Estimates, from a fitted model

# ML-estimated static dielectric constant; ML-estimated formation enthalpy [eV/atom]; ML-estimated hardness [gigapascals]; ML-estimated shear modulus [gigapascals]
NaGeBO4 (I-4): 6.3 -2.32 6.1 45.3
Na0.75Co0.85V0.15O2: 11 -1.69 5.9 46.1
BaGeOS2: 9 -1.79 2.8 18.4
Ba2Yb0.97Lu0.03NbCe0.018O6.036: 34 -3.46 8 72
CdAg2I4: 6.6 -0.52 0.54 5.3
Li2Ba3O6: 15 -2.26 3.8 33.7
Nb2TiNiO8: 25 -2.71 10 78
Si2S3Cl2: 4.6 -1.06 1.2 6.3
Na0.05Li0.95Br: 13 -1.82 0.26 15.6
C0.98V0.02O2: 3.0 -1.38 3.3 6.4
Ba2Tb0.08Dy0.92NbPr0.018O6.04: 41 -3.42 7.2 79
Ca4Bi9NdO19: 29 -1.91 3.5 27.3
Be0.24Mg0.76O: 10 -3.11 10 126
BaGe7N10: 12 -0.34 13 77
Ag2O8Si3Zn: 6.6 -2.30 6.1 30.4
Rh2SeO6: 11 -0.86 11 68
Mn1.9Co1.1TeO6: 13 -1.64 7.3 58
Pr0.9La0.1AsO4: 14 -2.68 5.6 54
Na3Dy2(BO3)3: 10 -2.96 5.7 37.3
Ti0.25Zr0.25Hf0.25In0.01Sn0.24O2: 28 -3.17 9 75
barium cerium niobate (Ba2CeNbO6) (Fm-3m, No. 225): 39 -3.37 7.4 55
CrTl2MnSrO7: 20 -1.88 5.5 40.8
AlLi6ClO4: 7.5 -2.44 3.3 42.0
PbZr0.9Mn0.1O3: 90 -2.62 5.3 55